None of the values below was calculated or measured; each is a machine-learned estimate of what the named method would yield. Some random noise has been added.

In the ML-DFT-r2SCAN description of the Pb/Si(110) interface with an extra vanadium atom between lattice sites (remark: an idealized interface), the bulk-to-interface segregation energy is about -1.2 eV.
In the case of a C dopant on a Te site adjacent to a P dopant on a Te site in zinc telluride (F-43m, #216), the binding energy (positive if they attract) (between neutral defects) from ML-DFT-HSE06 is -0.4 eV.
In the ML-DFT-r2SCAN description of the P_Si substitutional defect at the a-Si0.9Ge0.1O2/Si(001) interface (remark: an idealized interface; a learned potential made the glass), the interface segregation energy is about -0.7 eV.
Based on ML-DFT-HSE06, the binding energy of the complex for neutral defects (> 0 is attractive) for a nearest-neighbor Hf_Ge–Nb_Ge pair in zinc blende Si0.5Ge0.5 (atomically ordered alloy) is estimated at about 1.0 eV.
With the ML-DFT-r2SCAN functional, the segregation energy per atom (most stable interface position minus a position inside the semiconductor) for an extra vanadium atom between lattice sites at an interface site in the Yb3Ge5/SiGe(001) stack (remark: an idealized interface) works out to -1.6 eV.
With the ML-DFT-r2SCAN functional, the relaxed work of separation (impurity left on the energetically preferred surface) for the Ni(001)/baddeleyite-type HfO2(001) boundary decorated with F at 1/3 monolayer coverage (remark: not checked against measurements) works out to about 1.6 J/m2.
Checked the ML-DFT-HSE06 binding energy (neutral pair from neutral constituents, isolated defects minus complex) for a C_i-Nb_i pair in 4H-SiC and got about 2.7 eV.
The interfacial dopant segregation energy obtained with ML-DFT-r2SCAN for N at a site normally held by Si at the buried interface of Y-covered Si(110) (remark: an idealized interface) is -2.6 eV.
